Estimates, from a fitted model

# ML-estimated thermal conductivity [W/(m K)]; ML-estimated volume per atom V₀ [Å³ per atom]
Ag3NbS3.84Se0.16 0.8 24.9
Cs0.85Rb0.15O1.87 0.78 24.4
GeSbSe 2.3 28.0
SiP3 22 16.79
BeCd4Cs3Sb3Te11 0.38 36.7
LuCdBr5 0.75 31.7
Nd3Sc3SO12 2.1 12.88
InSiTa3 12 17.41
CeTiSeO7 2.8 13.90
K2Bi2S3O9F2 1.0 15.55
Ba3.98Nd0.02Sb2.6 0.8 42.0
Cd2Si 7.4 21.9
Cs3Al2As3 1.4 33.5
CuCr1.58Sn0.42S4 1.6 17.73
K8SiSe6 0.8 32.2
Ca1.004Mg0.982Fe0.011Mn0.003C1.96Pd0.04O6 6.2 10.57